# Surrogate-model predictions for possibly hypothetical materials (not first-principles results)

Compound & Space group & Case & Method & Remark & Result \\
\hline
BaAgSn2S4 & Cmcm & - & ML-r2SCAN+D4 & - & ΔH$_f$ -0.9 eV atom⁻¹ \\
SrNdNbVC3 & P1 & - & ML-r2SCAN, quasi-harmonic to first order & - & r²SCAN orientation-averaged coefficient of linear thermal expansion at 300 K 7 10⁻⁶/K \\
H$_4$Na$_3$O$_4$Rb & #62 & missing Rb atom & ML-r2SCAN with HSE06 band edges & further charges may be stable & transition level ε(-/0) measured from the VBM 1.8 eV \\
Bi$_3$HfTa$_2$ & #194 & (10$\bar{1}$0) surface & ML-DFT-PBEsol & - & WF 4.2 eV \\